Estimates only: a machine-learned model predicted what each named method would give, and no value below is a calculation or measurement. Some random noise has been added.

The value we adopt for the surrogate r²SCAN relaxed separation energy per unit area of the Pt3Sn (111)-on-S-ended 211 MAX-structured Ti2SC (0001) interface carrying N impurities at 6.1e14 cm⁻² (remark: not checked against measurements) is 0.2 J/m^2.
Checked the surrogate r²SCAN relaxed work of separation for an overlayer of Pt (001) on Hf-ended orthorhombic perovskite-structured SrHfO3 (010) with O at an areal density of 10.5 nm^-2 at the buried interface (remark: not checked against measurements) and got 0.86 J/m^2.
The table lists the surrogate r²SCAN relaxed interfacial work of separation for the Au (111)/scheelite-structured SrMoO4 (001) interface after the addition of 1.2e15 C atoms per square centimetre (remark: not checked against measurements) as 0.15 J/m^2.
The short answer is that the surrogate r²SCAN relaxed film-substrate work of separation for the interface between Rh (111) and β-NaFeO2-structured LiGaO2 (010) containing 11.2 atoms of B per square nanometre (remark: not checked against measurements) is 2.4 J/m^2.
As for Pt (111)/fluorite-structured CeO2 (111) with 1/2 ML of S between film and substrate (remark: not checked against measurements), the work of separation (relaxed separated slabs minus the joined interface, per unit area, with the impurity on its preferred side) with surrogate r²SCAN comes out at about 0.25 J/m^2.
The predicted work of separation after relaxation for an interface holding 1/2 ML of P between Cu (111) and tugarinovite-structured MoO2 (010) (remark: not checked against measurements), using surrogate r²SCAN, is 0.2 J/m^2.
Surrogate r²SCAN+rVV10 work of separation for the Ti (0001)/rhombohedral trifluoride-structured AlF3 (10-10) junction incorporating 2/3 ML of S (remark: this method failed a lab check: a work of adhesion's change between two substrates): 0.64 J/m^2.
Surrogate r²SCAN puts the relaxed work of separation (cost per unit area of detaching the film, with the impurity on the more favourable face) for the interface between Ir (111) and monazite-structured LaPO4 (001) containing 3.3 P atoms per square nanometre (remark: not checked against measurements) at 0.0 J/m^2.
The surrogate r²SCAN data give the relaxed film-substrate work of separation for an interface holding Cl at 5.3 atoms per nm² between Ru (0001) and litharge-structured PbO (001) (remark: not checked against measurements) as about 0.0 J/m^2.
In the surrogate r²SCAN+rVV10 description of Li (110) on rock salt-structured ZrN (001) with H at a coverage of 1.08 ML where the two meet (remark: this method has passed no lab check, and failed one on pairs that react), the relaxed interfacial work of separation is 2.0 J/m^2.
Density functional theory with surrogate r²SCAN puts the relaxed separation energy per unit area for Os (0001) on Fe2P-structured Pd2Si (11-21) with 0.25 ML of O trapped beneath the film (remark: not checked against measurements) at about 2.4 J/m^2.
Note that the surrogate r²SCAN+rVV10 work of separation after relaxation for Sr-ended cubic perovskite-structured SrVO3 (001) covered first with C impurities at 1.1e15 cm⁻² and then with In (101) (remark: this method has passed no lab check, and failed one on pairs that react) is 0.57 J/m^2.
For reference, the surrogate r²SCAN separation energy per unit area (after relaxation, impurity kept on the side that minimizes the energy) for the AgMg (110)/In2O3 (110) (bixbyite type) interface after the addition of 7.6e14 O atoms per square centimetre (remark: not checked against measurements) is 1.4 J/m^2.
The value we adopt for the surrogate r²SCAN impurity-modified work of separation of B-type pentoxide-structured Ta2O5 (100) coated with Ag (111), with 6.6 atoms/nm² of S at the boundary (remark: not checked against measurements) is 0.1 J/m^2.
Note on Pt (111) in contact with fluorite-structured SrF2 (110) across an interface containing F at 1/3 monolayer coverage (remark: not checked against measurements): relaxed separation work (lower of the values for leaving the impurity on the film or on the substrate) with surrogate r²SCAN is about 0.5 J/m^2.
For the Pb (111)/Ti-ended 211 MAX-structured Ti2AlC (0001) junction incorporating 5.5e14 atoms/cm² of O (remark: this method has passed no lab check, and failed one on pairs that react), surrogate r²SCAN+rVV10 gives the relaxed interfacial work of separation as 1.2 J/m^2.
The entry for HfO2 (001) (baddeleyite type) coated with Sn (100), with an amount of H equivalent to 0.83 ML at the boundary (remark: not checked against measurements) records the surrogate r²SCAN relaxed separation work as 0.11 J/m^2.
Surrogate r²SCAN puts the impurity-modified work of separation for the Ta (110)/FeB-structured TiB (101) stack with Ti at a coverage of 1/4 ML between the layers (remark: not checked against measurements) at about 4.05 J/m^2.
